| Compound | Symmetry | Theory | Plasma frequency [eV] |
|---|---|---|---|
| LaIr₅Zn₇ | Imm2, #44 | ML-r²SCAN | 3.20 |
| YTa₂Ru₉ | R3̄m, #166 | ML-r²SCAN | 3.28 |
| ScCo₄In | F4̄3m, #216 | ML-r²SCAN | 3.94 |
| Ti₂Ni₃Si | R3̄m, #166 | ML-r²SCAN | 3.78 |